Surrogate-model predictions

hexagonal NbSi2(10-10) on top of CsCl-type LiTl(100) / surrogate r2SCAN+rVV10 / work of separation per unit area 1.93 J/m2
P-3m1 PtTe2(0001) on F-43m GaN(110) / surrogate r2SCAN+rVV10 (remark: this method failed a lab check: work of separation) / work of separation per unit area 0.48 J/m2
P63/mmc Mg(0001) on P-3m1 Er2O2Se(0001) / surrogate r2SCAN+rVV10 (remark: this method failed a lab check: work of separation) / work of separation per unit area 1.04 J/m2
hexagonal Ti(0001) on top of tetragonal CoSn2(110) / surrogate r2SCAN+rVV10 / work of separation per unit area 3.35 J/m2
I4/mcm W2B(001) on Pm-3m PaIr3(110) / surrogate r2SCAN+rVV10 / work of separation per unit area 5.73 J/m2
tetragonal BaZrN2(001) on top of SiC(100) (F-43m) / surrogate r2SCAN+rVV10 / work of separation per unit area 3.8 J/m2
orthorhombic BaZnOS(010) on top of orthorhombic YCuS2(100) / surrogate r2SCAN+rVV10 / work of separation per unit area 1.38 J/m2
P6422 TaSi2(10-11) on Pnma SnSe(100) / surrogate r2SCAN+rVV10 (remark: this method failed a lab check: work of separation) / work of separation per unit area 1.14 J/m2
orthorhombic Pd3Te2(010) on top of tetragonal Nb5Se4(110) / surrogate r2SCAN+rVV10 / work of separation per unit area 1.44 J/m2
trigonal Ta2C(0001) on top of orthorhombic YGe3(001) / surrogate r2SCAN+rVV10 / work of separation per unit area 3.63 J/m2
tetragonal Y2BiO2(001) on top of tetragonal Zr3Te(110) / surrogate r2SCAN+rVV10 / work of separation per unit area 3.25 J/m2
hexagonal Re(0001) on top of tetragonal Nb4N5(001) / surrogate r2SCAN+rVV10 / work of separation per unit area 2.72 J/m2
cubic ZnGa2O4(100) on top of orthorhombic Ag2SO4(011) / surrogate r2SCAN+rVV10 / work of separation per unit area 1.05 J/m2
P63/mmc Be(0001) on Pm-3m ScRh3(100) / surrogate r2SCAN+rVV10 / work of separation per unit area 4.95 J/m2
fcc Cu(110) on top of tetragonal Sr3Ti2O7(001) / surrogate r2SCAN+rVV10 (remark: this method failed a lab check: work of separation) / work of separation per unit area 1 J/m2
cubic ScPt3(111) on top of cubic SrCl2(111) / surrogate r2SCAN+rVV10 (remark: this method failed a lab check: work of separation) / work of separation per unit area 0.63 J/m2
P-3m1 TiSe2(0001) on I4/m CsAgO(110) / surrogate r2SCAN+rVV10 (remark: this method failed a lab check: work of separation) / work of separation per unit area 0.4 J/m2
hexagonal CuS(0001) on top of hexagonal MoN(11-20) / surrogate r2SCAN+rVV10 / work of separation per unit area 2.4 J/m2
tetragonal NbP(001) on top of cubic RbI(110) / surrogate r2SCAN+rVV10 (remark: this method failed a lab check: work of separation) / work of separation per unit area 0.66 J/m2
Hf(0001) bonded to WO3(001) / surrogate r2SCAN+rVV10 (remark: this method failed a lab check: a work of adhesion's change between two substrates) / interface separation energy 3.23 J/m2
oP10-CrB4(101) on top of tetragonal BaCu2O2(001) / surrogate r2SCAN+rVV10 (remark: this method failed a lab check: work of separation) / work of separation per unit area 1.37 J/m2
CsCl-type NdCd(100) on top of zircon-type HfSiO4(101) / surrogate r2SCAN+rVV10 (remark: this method failed a lab check: work of separation) / work of separation per unit area 2.07 J/m2
TiO2(100) (P42/mnm) on top of tetragonal PbF4(001) / surrogate r2SCAN+rVV10 / work of separation per unit area 0.72 J/m2
cubic Na2S(111) on top of paraelectric BaAl2O4(0001) / surrogate r2SCAN+rVV10 / work of separation per unit area 1.17 J/m2